These notes report only estimates from a machine-learned model of what the named methods would give, not calculations or measurements. Some random noise has been added.

The ML-predicted DFT-HSE06 result for the binding energy (positive if they attract) (between neutral defects) of Au on Si's site next to interstitial Na in zinc-blende SiGe (F-43m, an ordered alloy) is 1.3 eV.
Going by ML-predicted DFT-r2SCAN, the interface segregation energy (referenced to the dopant inside the semiconductor, negative if the best interface site attracts it) for the TaGe₂/Ge(111) heterointerface hosting one ruthenium atom in an interstitial position (remark: an idealized interface) should be -3.1 eV.
The relaxed separation work (lower of the values for leaving the impurity on the film or on the substrate) for the Pd(111)/TiO₂(101) (rutile structure) interface after the addition of 13.0 phosphorus atoms per square nanometre (remark: this method failed a lab check: a work of adhesion's change between two substrates), according to ML-predicted r²SCAN+rVV10, is 0.7 J/m^2.
System: an interface between ScCu and Ge(110) containing interstitial hafnium (remark: an idealized interface); functional: ML-predicted DFT-r2SCAN; interfacial dopant segregation energy: -3.3 eV.
Within the ML-predicted r²SCAN+rVV10 approximation, the separation energy per unit area (after relaxation, impurity kept on the side that minimizes the energy) for TiN(001) bonded to BaO-terminated BaTiO₃(001) (cubic perovskite structure) with 0.61 ML of zirconium in between (remark: this method failed a lab check: a work of adhesion's change between two substrates) takes the value 1.1 J/m^2.
For an extra tantalum atom between lattice sites at the interface that Si(100) forms with Al₂Mg₂O₅ (remark: an idealized interface; a learned potential made the glass), the segregation energy per dopant atom at the ML-predicted DFT-r2SCAN level of theory is about -0.23 eV.
Density functional theory with ML-predicted DFT-r2SCAN puts the interface segregation energy for a substitutional carbon atom at an interface site in the NiP₃ (relaxed from COD 1526484)/Si(110) stack (remark: an idealized interface) at -0.2 eV.
The ML-predicted DFT-r2SCAN data give the dopant segregation energy for the oxygen interstitial at the Si(100) face beneath a layer of Zr₃In (relaxed from COD 1539279) (remark: an idealized interface) as about -0.6 eV.
We report the ML-predicted DFT-HSE06 binding energy (positive if they attract) (between neutral defects) for a Cr–Pt defect pair (Cr_i–Pt_i) in α-germanium as 1.0 eV.
ML-predicted r²SCAN+rVV10 | an overlayer of RuAl(110) on RuB₂(210) (ruthenium diboride structure) with chromium at 0.89 monolayer coverage at the buried interface (remark: this method has passed no lab check, and failed one on pairs that react) | relaxed work of adhesion | 4.6 J/m^2
Turning to F replacing O complexed with interstitial Mn in hexagonal lanthanum(III) oxide (P-3m1, #164), the ML-predicted DFT-HSE06 Eb for neutral pair from neutral constituents (positive if bound) amounts to 0.32 eV.
The table lists the ML-predicted DFT-r2SCAN interfacial segregation energy (energy at the preferred interface site, taking the semiconductor interior as zero) for PtGe on Si(100) with an extra hydrogen atom between lattice sites at the interface (remark: an idealized interface) as -1.0 eV.
If ML-predicted r²SCAN+rVV10 is used for the Ce(111)/Sr-terminated SrHfO₃(101) (orthorhombic perovskite structure) interface after the addition of 1.2e15 oxygen atoms per square centimetre (remark: this method failed a lab check: a work of adhesion's change between two substrates), the resulting relaxed work of separation (impurity left on the energetically preferred surface) is about 1.3 J/m^2.
